Machine-learning estimates, not calculations

The K_i-O_i complex in polar orthorhombic HfO2 was studied in ML-estimated HSE06, where its binding energy in the neutral charge state equals 3.39 eV.
Within ML-estimated HSE06, interstitial Na next to interstitial Na in Si-I is found to have a binding energy (positive if they attract) (between neutral defects) of -0.03 eV.